Machine-learning estimates, not calculations

ML-estimated HSE06 gives the Si_Al-Ni_i pair in alpha-Al2O3 (remark: shallow levels aren't counted) a thermodynamic charge transition level (-1/-3) from the valence band of 7.63 eV.
ML-estimated HSE06 gives La at a Zr site next to an O interstitial in monoclinic ZrO2 (remark: shallow levels aren't counted) a transition level above valence band (-1/-3) of 2.65 eV.
ML-predicted HSE06 predicts that substitutional Sn on the Hf site adjacent to a single Mo atom replacing Hf in monoclinic HfO2 [P21/c] (remark: shallow levels aren't counted) has a transition level for -2/-3 relative to the VBM of 5.02 eV.
ML-estimated HSE06 gives the complex formed by a fluorine interstitial defect and vanadium at a substitutional site in carbon (C) [Fd-3m] (remark: shallow levels aren't counted) a (−/0) CTL above the VBM of 3.61 eV.
ML-estimated HSE06 gives beryllium at a scandium site paired with interstitial lithium in cubic Sc2O3 [Ia-3] (remark: shallow levels aren't counted) a thermodynamic 0/-1 level above the valence band of 5.67 eV.
ML-predicted HSE06 gives Mg on the Si sublattice and S substituting for O side by side in orthorhombic Si2N2O (remark: shallow levels aren't counted) a +1/0 thermodynamic level (from VBM) of 1.72 eV.
estimated HSE06 gives a Nb_Hf substitution paired with a Be interstitial in HfSiO4 [I41/amd] (remark: shallow levels aren't counted) a transition level for +2/+1 relative to the VBM of 3.52 eV.
ML-HSE06 gives Cu on Zn's site next to Zr on Zn's site in zincite (ZnO) (remark: shallow levels aren't counted) a transition level above valence band (+2/+1) of 1.85 eV.
estimated HSE06 gives a nearest-neighbor pair of a Se atom occupying an O site and Al at a Mg site in rock-salt MgO (remark: shallow levels aren't counted) a thermodynamic +2/+1 level above the valence band of 0.56 eV.
ML-predicted HSE06 predicts that Ge substituting for Si next to P at a site normally held by O in quartz (SiO2) [P3221] (remark: shallow levels aren't counted) has an energy of the +1/0 transition above the valence band top of 2.9 eV.
ML-HSE06 predicts that silicon in place of one hafnium atom next to an oxygen atom at an interstitial site in Hf0.5Zr0.5O2 in hafnia's polar orthorhombic form, with Hf and Zr in alternate (001) planes (remark: shallow levels aren't counted) has a ε(-2/-3) − E_V of 5.53 eV.
ML-estimated HSE06 gives Al substituting for Ga in the first coordination shell of one F atom in an interstitial position in monoclinic Ga2O3 (remark: shallow levels aren't counted) a ε(+1/0) above the valence band maximum of 0.58 eV.
ML-predicted HSE06 gives an extra Na atom between lattice sites and an extra H atom between lattice sites side by side in Si-I (remark: shallow levels aren't counted) a transition level above valence band (+2/0) of 0.14 eV.
surrogate HSE06 predicts that silicon on the gallium site paired with tungsten at a gallium site in cubic GaP (remark: shallow levels aren't counted) has a +3/+2 charge-state transition energy above the VBM of 0.2 eV.
ML-estimated HSE06 predicts that the first-neighbour pair formed by the N_i defect and the Zn_Al substitutional defect in wurtzite AlN (remark: shallow levels aren't counted) has a transition level above valence band (-2/-4) of 5.42 eV.
surrogate HSE06 predicts that a vacancy of Ga next to interstitial C in α-GaN (remark: shallow levels aren't counted) has a transition level above valence band (+2/+1) of 0.38 eV.
ML-HSE06 gives one F atom in an interstitial position adjacent to one Sn atom in place of a host Ge atom in diamond-cubic Ge [Fd-3m] (remark: shallow levels aren't counted) a transition level above valence band (+1/-1) of 0.12 eV.
ML-estimated HSE06 gives a missing O atom beside a La_Ge substitution in rutile GeO2 (remark: shallow levels aren't counted) a thermodynamic +1/-1 level above the valence band of 3.15 eV.
surrogate HSE06 gives the B_Si-Mn_Ge complex in zinc-blende SiGe [F-43m] (an ordered alloy) (remark: shallow levels aren't counted) a transition level above valence band (0/-1) of 0.63 eV.
estimated HSE06 gives a nearest-neighbor pair of Nb at a Ti site and a Fe atom occupying a Ti site in anatase TiO2 (remark: shallow levels aren't counted) a transition level for +2/+1 relative to the VBM of 1.01 eV.
estimated HSE06 gives Ta on the Ga sublattice directly beside Se at a site normally held by As in cubic GaAs (remark: shallow levels aren't counted) a transition level above valence band (+3/+2) of 0.07 eV.
ML-estimated HSE06 gives an extra, interstitial cobalt atom beside a C_B substitution in zinc-blende BN (remark: shallow levels aren't counted) a -1/-2 thermodynamic level (from VBM) of 5.63 eV.
ML-predicted HSE06 predicts that K substituting for Be and Si at a site normally held by O side by side in wurtzite BeO [P63mc] (remark: shallow levels aren't counted) has a ε(+3/+2) referenced to the valence band edge of 2.53 eV.
estimated HSE06 predicts that the Ag_Cu-S_O complex in cuprite Cu2O (remark: shallow levels aren't counted) has a position of the +1/0 level above the VBM of 0.39 eV.
surrogate HSE06 gives the Be_Mo-Ga_Mo complex in bulk 2H-MoS2 (remark: shallow levels aren't counted) a -2/-3 level relative to the VBM of 1.1 eV.
estimated HSE06 gives the nearest-neighbour configuration of the Mo-on-Zr substitution and a single Na interstitial in ZrSiO4 [I41/amd] (remark: shallow levels aren't counted) a +2/+1 level, VBM-referenced of 3.1 eV.
ML-estimated HSE06 predicts that substitutional Sb on the C site paired with an interstitial F atom at nearest-neighbour distance in 3C-SiC [F-43m] (remark: shallow levels aren't counted) has a +2/0 thermodynamic level (from VBM) of 0.33 eV.
ML-HSE06 predicts that a nearest-neighbor pair of a Ti atom occupying a Si site and Re replacing a Si atom in β-Si3N4 (remark: shallow levels aren't counted) has an energy of the -2/-3 transition above the valence band top of 5.53 eV.
ML-predicted HSE06 predicts that the Be_In-V_In pair in InGaZnO4 [P2/m] (an ordered alloy) (remark: shallow levels aren't counted) has a position of the -3/-4 level above the VBM of 2.25 eV.
estimated HSE06 predicts that a Na_i interstitial beside a Ga_O substitution in α-SnO [P4/nmm] (remark: shallow levels aren't counted) has a E(+2/0) − E_VBM of 0.27 eV.
ML-HSE06 gives the Mo_W-Sc_W pair in bulk 2H-WS2 (remark: shallow levels aren't counted) a ε(-1/-2) − E_V of 0.64 eV.
ML-estimated HSE06 predicts that a complex of the C_Sr substitutional defect and a single Si atom replacing Ti at nearest-neighbour separation in tetragonal SrTiO3 (remark: shallow levels aren't counted) has a +3/+2 level, VBM-referenced of 0.47 eV.